Approximate values from a learned model for known or invented materials:

ML-r²SCAN and r²SCAN+rVV10 gives Cd2SeS (space group P3m1) a high-frequency dielectric constant of 5.9.